ML-r²SCAN gives the (100) surface of Cd₄OTe₃ (#215) a γ_surf of 0.27 J m⁻².
ML-r²SCAN predicts that La4Sc8CoSi6 (P-1) has a bulk modulus K of 68 GPa.